compound	theory	valence-band offset (ZnTe minus SrNiF$_6$) [eV]
F$\bar{4}$3m ZnTe (100)/R$\bar{3}$m SrNiF$_6$ (11$\bar{2}$0) interface	ML-r2SCAN+rVV10 with HSE06 band edges	3.39